Crystal & Symmetry & Functional & Remark & Result \\
\hline
Zr$_3$GeO$_8$(001)/SrSe(100) junction & - & ML-r2SCAN+rVV10 with HSE06 band edges & - & valence-band offset (Zr$_3$GeO$_8$ minus SrSe) -3.00 eV \\
Fe$_6$IrAu(111) surface & Pm$\bar{3}$ & ML-r²SCAN & - & work function Φ 4.24 eV \\
Mg$_3$PdCu$_2$ & P4/mmm & ML-r²SCAN & - & plasma energy ħω_p 7.59 eV \\
Si–Sb–Se glass (35 at.% Si, 14 at.% Sb and 51 at.% Se) & - & ML-r2SCAN+rVV10 & a learned potential made the glass & energy of formation ΔE$_f$ -0.24 eV/atom \\